Output of a DFT surrogate for known or invented materials.

ML-r2SCAN and r2SCAN+rVV10 run on BaSe2 [I4/mcm] finished: static k value = 10
ML-r2SCAN run on Rb₃FeF₆ [Pna2₁, no. 33] finished: static k value = 7
ML-r2SCAN run on PdIn2O4 [P21/c] finished: static k value = 14
ML-PBEsol run on CaSiO3 [P-1] finished: static k value = 8